# Estimates from a network trained on simulations for possibly hypothetical materials (not simulated directly)

When a-Si0.77Sr0.16Y0.07O1.523N0.188 is calculated with an ML model of a learned potential, the density is 2.93 g/cm³.
We ran an ML model of a learned potential on amorphous 81SiO2·13.7Ta2O5·5.4La2O3 and found that its density is 3.70 g/cm³.
We ran an ML model of a learned potential on a-Si0.56Y0.44O0.946N0.556 and found that its density is 3.97 g/cm³.
We ran an ML model of a learned potential on a-Ge0.62Al0.25Sr0.13O1.122N0.415 and found that its density is 3.80 g/cm³.
We ran an ML model of a learned potential on amorphous Mg53Si47 oxynitride with 14% N and found that its density is 2.74 g/cm³.
We ran an ML model of a learned potential on amorphous 48.6MgO·40.9SiO2·10.5Al2O3 and found that its density is 2.67 g/cm³.
When a-Si0.76Y0.24O1.081N0.533 is calculated with an ML model of a learned potential, the density is 3.29 g/cm³.
When a-Ge16As22Te62 is calculated with an ML model of a learned potential, the density is 5.27 g/cm³.
We ran an ML model of a learned potential on amorphous 73.4SiO2·15.2Ta2O5·11.4Al2O3 and found that its density is 3.42 g/cm³.
We ran an ML model of a learned potential on amorphous 61.3SiO2·18.1Al2O3·6.9Sc2O3·13.8TiO2 and found that its density is 2.58 g/cm³.
We ran an ML model of a learned potential on amorphous 85.3SiO2·5.3La2O3·5.3MgO·4.2TiO2 and found that its density is 2.62 g/cm³.
We ran an ML model of a learned potential on a-Ga5Se87S8 and found that its density is 3.98 g/cm³.
We ran an ML model of a learned potential on a-As31Sb16Se32S21 and found that its density is 4.23 g/cm³.
We ran an ML model of a learned potential on amorphous As45Si15Te40 and found that its density is 4.71 g/cm³.
When amorphous Ta56Si24Ga20 oxide is calculated with an ML model of a learned potential, the density is 5.18 g/cm³.
When amorphous 73.9SiO2·13.6Y2O3·12.5TiO2 is calculated with an ML model of a learned potential, the density is 3.03 g/cm³.
When amorphous 67.4SiO2·12.4Y2O3·20.2MgO is calculated with an ML model of a learned potential, the density is 3.07 g/cm³.
When a-Ge27Sb5Te32Se36 is calculated with an ML model of a learned potential, the density is 4.78 g/cm³.
When a-Si0.5La0.38Sc0.12O1.065N0.457 is calculated with an ML model of a learned potential, the density is 4.50 g/cm³.
We ran an ML model of a learned potential on a-Si0.38La0.35Al0.27O1.229N0.307 and found that its density is 4.27 g/cm³.
We ran an ML model of a learned potential on a-Ge9As21Sb7Te54Se9 and found that its density is 5.31 g/cm³.
When a-Ge0.47Y0.41Sr0.12O1.077N0.398 is calculated with an ML model of a learned potential, the density is 4.62 g/cm³.
When a-Ga7Ge14As16Te57S6 is calculated with an ML model of a learned potential, the density is 5.14 g/cm³.
When a-Si0.69Mg0.31O1.229N0.307 is calculated with an ML model of a learned potential, the density is 2.61 g/cm³.